Surrogate-model predictions

{"compound": "FeCo(110) (Pm-3m) covered by Ti(10-11) (P63/mmc)", "method": "ML-estimated r2SCAN+rVV10", "work of separation [J/m²]": 5.04}
{"compound": "LaSeF(10-12) (P63/mmc) covered by CdSiAs2(110) (I-42d)", "method": "ML-estimated r2SCAN+rVV10", "work of separation [J/m²]": 0.86}
{"compound": "Mo3Te4(01-12) (R-3) covered by Ni(110) (Fm-3m)", "method": "ML-estimated r2SCAN+rVV10", "work of separation [J/m²]": 1.66}
{"compound": "P63/mmc Ti2AlN(0001) on Pm-3n Mo3Ge(110)", "method": "ML-estimated r2SCAN+rVV10", "work of separation [J/m²]": 4.71}
{"compound": "Pm-3m Ti3AlC(100) on P63/mmc NiSb(10-11)", "method": "ML-estimated r2SCAN+rVV10", "work of separation [J/m²]": 3.34}
{"compound": "RbO(001) (Immm) covered by ZrGe(001) (Pnma)", "method": "ML-estimated r2SCAN+rVV10", "remark": "this method failed a lab check: work of separation", "work of separation [J/m²]": 0.33}
{"compound": "Ga2O3(01-12) (R-3c) covered by Sr2Si(001) (Pnma)", "method": "ML-estimated r2SCAN+rVV10", "work of separation [J/m²]": 1.53}
{"compound": "P-6m2 GaSe(0001) on Fm-3m KCl(100)", "method": "ML-estimated r2SCAN+rVV10", "work of separation [J/m²]": 0.2}